Estimates, from a fitted model

Columns: ML-estimated highest optical phonon frequency [cm⁻¹]; ML-estimated melting temperature [K]; ML-estimated thermal conductivity [W/(cm K)]; ML-estimated bulk modulus [gigapascals]
Sr3SbFe3Si2O14: 984 1602 0.019 100
Gd0.95Sm0.05AsO4: 871 1848 0.066 133
Sr9Zn3.4Ba0.6Cu2O14: 628 1717 0.013 96
TaCuClO4: 964 1246 0.024 65
Ba2KIO6 (Fm-3m, no. 225): 726 1747 0.015 80
Cs2CoC2: 1669 999 0.018 25.5
Rb2HClO: 1945 684 0.009 18.2
Fe(SH)2: 2401 804 0.035 26.3
CsCdCO3F: 1462 1144 0.015 58
Sr3Mn2MoO9: 743 1832 0.020 142
Ba2Mg3Ge4: 280 1332 0.017 45.9
Al0.9Cu0.2Se2.8: 423 966 0.013 25.0
LaTaBe2N4: 983 2167 0.049 155
SrCd3O4: 411 1793 0.037 128
K2LiMn(CN)6 (Fm-3m): 2120 670 0.020 24.4
Zn0.9624Ca0.0196Cr2.006Al0.004O4 (Fd-3m, no. 227): 684 2381 0.08 205
K3ErAs2O8: 910 1498 0.020 52
Tl4CoMoC8O8Cl3: 1825 815 0.015 22.3
CsTi2BO6: 1219 1548 0.023 126
Li4Cu0.81Ni0.19TeO6: 722 1274 0.029 93
YCr3(BO3)4: 1315 1890 0.076 192
BaSn2As2 (I4/mmm, no. 139): 189 1277 0.015 47.9
GdBaO3: 495 2163 0.10 101
AgS0.8Se0.2O4: 1166 702 0.027 39.1